Surrogate-model predictions

Formula; Method; Remark; Result
film of orthorhombic Nb2B3 (010) on cubic MgPd (100); ML-predicted r²SCAN+rVV10; -; work of separation (WoS) 4.6 J/m2
film of orthorhombic Pt2Ge3 (100) on monoclinic V2O5 (001); ML-predicted r²SCAN+rVV10; this method failed a lab check: work of separation; work of separation (WoS) 1.7 J/m2
film of tetragonal FeNi (100) on tetragonal Pt2Si (100); ML-predicted r²SCAN+rVV10; -; work of separation (WoS) 3.5 J/m2
C2/c Cu6Sn5(110) on P63/mmc Zr(0001); ML-predicted r²SCAN+rVV10; -; work of separation (WoS) 3 J/m2
Rh (111) on ZnF2 (110); ML-predicted r²SCAN+rVV10; this method failed a lab check: a work of adhesion's change between two substrates; interfacial cleavage energy 0.8 J/m2
film of orthorhombic PdGe (111) on cubic Nb (110); ML-predicted r²SCAN+rVV10; -; work of separation (WoS) 3.8 J/m2
film of tetragonal Ca4Bi2O (001) on hexagonal InGaO3 (10-12); ML-predicted r²SCAN+rVV10; -; work of separation (WoS) 1.2 J/m2
Fddd Ag2SO4(011) on F-43m BAs(110); ML-predicted r²SCAN+rVV10; -; work of separation (WoS) 1.1 J/m2